Estimates for ideal, clean interfaces

1. P4̄2₁c Pd₄Se(001) deposited on F4̄3m AlAs(110): estimated r2SCAN+rVV10 (remark: this method failed a lab check: work of separation) separation work 2.56 J/m^2
2. P4₂/mnm IrO₂(100) deposited on P2₁/c NdPO₄(010): estimated r2SCAN+rVV10 (remark: this method failed a lab check: work of separation) separation work 1.12 J/m^2
3. P3121 GeO2(10-10) on F-43m SiGe(110): estimated r2SCAN+rVV10 separation work 2.57 J/m^2
4. Pbcn W₂C(111) deposited on Pna2₁ ZnGeN₂(100): estimated r2SCAN+rVV10 (remark: this method failed a lab check: work of separation) separation work 2.95 J/m^2
5. P6̄m2 NbN(101̄1) deposited on P3̄m1 SnSe₂(0001): estimated r2SCAN+rVV10 (remark: this method failed a lab check: work of separation) separation work 2.77 J/m^2
6. Ni(111) coating on RuB₂(210) (ruthenium diboride type): estimated r2SCAN+rVV10 (remark: this method has passed no lab check, and failed one on pairs that react) ideal work of separation (W_sep) 4.03 J/m^2
7. CoAl(110) coating on Ta₂B(101) (CuAl2 type): estimated r2SCAN+rVV10 (remark: this method has passed no lab check, and failed one on pairs that react) ideal work of separation (W_sep) 4.26 J/m^2
8. Pm-3m Cu3Au(111) on Pnma CoB(001): estimated r2SCAN+rVV10 separation work 3.27 J/m^2
9. P3̄m1 MgI₂(0001) deposited on Pnma LaRhO₃(110): estimated r2SCAN+rVV10 separation work 0.27 J/m^2
10. Pm3̄m LaMg(110) deposited on Fd3̄m LaRu₂(110): estimated r2SCAN+rVV10 separation work 3.06 J/m^2
11. P6₃/mcm Zr₅Al₃C(0001) deposited on Pnma Co₂Si(101): estimated r2SCAN+rVV10 separation work 4.56 J/m^2
12. C2/m TaAs₂(101̄) deposited on Fm3̄m Cu(100): estimated r2SCAN+rVV10 separation work 2.05 J/m^2
13. Tl(0001) coating on MoO₃(100) (molybdite type): estimated r2SCAN+rVV10 (remark: this method failed a lab check: a work of adhesion's change between two substrates) ideal work of separation (W_sep) 0.79 J/m^2
14. Pca2₁ HfO₂(100) deposited on Ama2 Sr₂GeSe₄(100): estimated r2SCAN+rVV10 separation work 0.45 J/m^2
15. Be(0001) coating on Zr-terminated SrZrO₃(101) (orthorhombic perovskite type): estimated r2SCAN+rVV10 (remark: this method failed a lab check: a work of adhesion's change between two substrates) ideal work of separation (W_sep) 1.32 J/m^2
16. R-3m BaGeF6(01-12) on P3121 GeO2(01-11): estimated r2SCAN+rVV10 separation work 1.34 J/m^2
17. C2/c Pd₅B₂(100) deposited on P6₃/mmc WS₂(0001): estimated r2SCAN+rVV10 (remark: this method failed a lab check: work of separation) separation work 1.13 J/m^2
18. P6₄22 TaSi₂(101̄1) deposited on P6/mmm YSi₂(112̄0): estimated r2SCAN+rVV10 separation work 2.17 J/m^2
19. P4/mmm FePt(001) deposited on Pm3̄m Sc₃InN(100): estimated r2SCAN+rVV10 separation work 3.5 J/m^2
20. Cmcm TaB(010) deposited on P6₃/mmc Zr₂N₂S(0001): estimated r2SCAN+rVV10 (remark: this method failed a lab check: work of separation) separation work 4.21 J/m^2
21. Fm3̄m Ir(111) deposited on Pm3̄m YPd₃(110): estimated r2SCAN+rVV10 separation work 3.65 J/m^2
22. Pm3̄m PdCu₃(100) deposited on Pm3̄m HoRh(110): estimated r2SCAN+rVV10 separation work 3.18 J/m^2
23. P6₃/mmc Er(101̄0) deposited on I4/mcm W₂B(001): estimated r2SCAN+rVV10 separation work 3.97 J/m^2
24. P3̄m1 Nd₂O₂Se(011̄1) deposited on F4̄3m LiZnP(110): estimated r2SCAN+rVV10 separation work 0.84 J/m^2